Machine-learning estimates, not calculations

## P21/m ZrTe3(001) on P4/mbm Ta3B2(100)
ML-r2SCAN+rVV10 results
work of separation (WoS): 2.29 J m⁻²

## cubic InP(110)/orthorhombic LaYO3(100)
ML-r2SCAN+rVV10 results
work of separation (WoS): 1.36 J m⁻²

## tetragonal BAsO4(100)/orthorhombic CaBr2(100)
ML-r2SCAN+rVV10 results
work of separation (WoS): 0.67 J m⁻²

## tetragonal CoSn2(110)/cubic Be2C(111)
ML-r2SCAN+rVV10 results
remark: this method failed a lab check: work of separation
work of separation (WoS): 0.87 J m⁻²

## Pm-3m YAg(100) on Pm-3m Cu3Au(110)
ML-r2SCAN+rVV10 results
work of separation (WoS): 3.64 J m⁻²

## orthorhombic W2C(010)/rhombohedral SmSI(0001)
ML-r2SCAN+rVV10 results
remark: this method failed a lab check: work of separation
work of separation (WoS): 0.87 J m⁻²

## P4/mmm TaRu(101) on R-3c LaCuO3(10-14)
ML-r2SCAN+rVV10 results
work of separation (WoS): 5.34 J m⁻²

## hexagonal Lu(0001)/cubic K(111)
ML-r2SCAN+rVV10 results
work of separation (WoS): 0.76 J m⁻²

## FeB-structured TiSi(001)–Ta(110) interface
ML-r2SCAN+rVV10 results
remark: this method has passed no lab check, and failed one on pairs that react
interfacial cleavage energy: 3.9 J m⁻²

## tetragonal AgAlS2(101)/tetragonal LaSF(001)
ML-r2SCAN+rVV10 results
work of separation (WoS): 0.56 J m⁻²

## tetragonal Zr2Si(101)/orthorhombic IrSi(101)
ML-r2SCAN+rVV10 results
work of separation (WoS): 3.67 J m⁻²

## orthorhombic V2B3(010)/cubic Cr(111)
ML-r2SCAN+rVV10 results
work of separation (WoS): 5.3 J m⁻²

## BN(110) (zinc blende type)–Au(001) interface
ML-r2SCAN+rVV10 results
remark: this method failed its lab check
interfacial cleavage energy: 0.8 J m⁻²

## tetragonal InGaP2(001) [zincblende (100)]/cubic Na2O(110)
ML-r2SCAN+rVV10 results
work of separation (WoS): 1.54 J m⁻²

## hexagonal Os(0001)/cubic BaSnO3(100)
ML-r2SCAN+rVV10 results
remark: this method failed a lab check: work of separation
work of separation (WoS): 2.31 J m⁻²

## tetragonal V5Si3(101)/cubic K2Se(111)
ML-r2SCAN+rVV10 results
remark: this method failed a lab check: work of separation
work of separation (WoS): 0.89 J m⁻²

## hexagonal PtSn(10-11)/cubic Co2MnGe(111)
ML-r2SCAN+rVV10 results
work of separation (WoS): 3.47 J m⁻²

## cubic VH2(111)/cubic CoSi2(110)
ML-r2SCAN+rVV10 results
work of separation (WoS): 2.73 J m⁻²

## I41/amd TbPO4(100) on P42/nmc HfO2(101)
ML-r2SCAN+rVV10 results
work of separation (WoS): 1.61 J m⁻²

## orthorhombic SrSn(111)/orthorhombic SrGd2O4(100)
ML-r2SCAN+rVV10 results
remark: this method failed a lab check: work of separation
work of separation (WoS): 0.75 J m⁻²

## cubic NdMg2(100)/hexagonal NdGa2(10-12)
ML-r2SCAN+rVV10 results
work of separation (WoS): 2.28 J m⁻²

## monoclinic Sc2Si2O7(110)/hexagonal BaAl2O4(0001)
ML-r2SCAN+rVV10 results
work of separation (WoS): 1.52 J m⁻²

## monoclinic Pd7Se2(100)/cubic ScRh3(111)
ML-r2SCAN+rVV10 results
work of separation (WoS): 3.16 J m⁻²

## monoclinic Sr2Ru3O10(10-1)/tetragonal NdOBr(001)
ML-r2SCAN+rVV10 results
remark: this method failed a lab check: work of separation
work of separation (WoS): 0.68 J m⁻²

## cubic InSb(110)/orthorhombic Rb2S3(110)
ML-r2SCAN+rVV10 results
work of separation (WoS): 0.31 J m⁻²

## cubic Pb(100)/tetragonal CuAlS2(101)
ML-r2SCAN+rVV10 results
remark: this method failed a lab check: work of separation
work of separation (WoS): 0.56 J m⁻²

## cubic ZrRh3(100)/tetragonal TaRu(101)
ML-r2SCAN+rVV10 results
work of separation (WoS): 5.09 J m⁻²

## Fm-3m NiSi2(111) on P63/mmc K3P(0001)
ML-r2SCAN+rVV10 results
remark: this method failed a lab check: work of separation
work of separation (WoS): 0.73 J m⁻²

## hexagonal Ta5N6(10-10)/tetragonal Zr3GeO8(001)
ML-r2SCAN+rVV10 results
remark: this method failed a lab check: work of separation
work of separation (WoS): 2.78 J m⁻²

## cubic Fe(100)/cubic FeNi3(100)
ML-r2SCAN+rVV10 results
work of separation (WoS): 4.75 J m⁻²

## hexagonal LaCu2(10-10)/orthorhombic Ag2GeO3(010)
ML-r2SCAN+rVV10 results
remark: this method failed a lab check: work of separation
work of separation (WoS): 3.41 J m⁻²

## I-42d MgSiAs2(110) on I41/amd Mg2NF(101)
ML-r2SCAN+rVV10 results
work of separation (WoS): 1.26 J m⁻²